| formula | method | unrelaxed interfacial cleavage energy [J/m2] |
|---|---|---|
| monolayer MoSi2N4 on TiC(100) | ML-r2SCAN+rVV10 | 0.39 |
| ML WS2/NbSe2 interface | ML-r2SCAN+rVV10 | 0.30 |